Crystal & Theory & Areal energy density of the interface [J/m²] \\
\hline
AlGaAs2 (110)/NiAs interface & ML-r2SCAN & 0.95 \\